Machine-learning estimates, not calculations

| formula | symmetry | case | theory | remark | transition level above valence band (+1/0) [eV] |
|---|---|---|---|---|---|
| 4H-SiC | P63mc | Ga on Si's site next to Zn on C's site | ML-HSE06 | shallow levels aren't counted | 0.71 |